Crystal  Symmetry  System  Functional  Remark  Result
Au(100)/Sc2O3(110) Schottky contact  -  -  ML-r2SCAN+rVV10 with HSE06 band edges  this method failed a lab check  φBn 2.96 eV
amorphous Ta38Zr37Al25 oxide  -  -  ML-r2SCAN+rVV10  a learned potential made the glass  mass density ρm 6.14 g/cm^3
Tl2SeS4  No. 12  -  ML-r2SCAN+rVV10  -  electron effective mass m* 0.31 m0
Bi3SbTe6  No. 166  Te-site Al, in the growth environment that most promotes this defect  ML-r2SCAN+rVV10 with HSE06 band edges  further charges may be stable  defect formation energy with EF halfway between the VBM and CBM 1.93 eV